Machine-learning estimates for possibly hypothetical materials (not simulated directly).

We ran ML-r2SCAN meta-GGA on the (10-1) surface of Cu47Se24I (P2/m) and found that its surface energy is 0.20 J/m².

When amorphous Sc58Si42 oxynitride with 26% N is calculated with an ML model of a learned potential, the density is 3.36 g/cm³.

When rhombohedral AsCaIZn (R-3m) is calculated with ML-r²SCAN+rVV10, the mean electron effective mass is 0.202 electron masses.

When Ba7H12Br2 (P-6) (at 300 K) is calculated with ML-r2SCAN meta-GGA, the isotopically pure lattice thermal conductivity is 3.21 W/(m K).